| formula | space group | method | absorption cross section per particle volume (C_abs/V) for a small sphere immersed in water, 400 to 700 nm [μm²/μm³] |
|---|---|---|---|
| orthorhombic La2RhPtHf4 | Amm2, #38 | ML-r2SCAN meta-GGA | 16.2 |
| CoCu8Ge6Pt3 | C2/m | ML-r2SCAN meta-GGA | 15.2 |
| orthorhombic Ca3Au4Ga4 | Immm, #71 | ML-r2SCAN meta-GGA | 26.1 |
| tetragonal YCo4Si3 | P4/mmm, #123 | ML-r2SCAN meta-GGA | 18.5 |
| tetragonal Cu12AuSn3 | P4/mmm, #123 | ML-r2SCAN meta-GGA | 23.1 |
| orthorhombic Gd3NiSi2 | Pnma, #62 | ML-r2SCAN meta-GGA | 16.6 |
| hexagonal TiSc6Ge6 | P6/mmm, #191 | ML-r2SCAN meta-GGA | 13.9 |
| PdPtFeIn | Cm | ML-r2SCAN meta-GGA | 17.6 |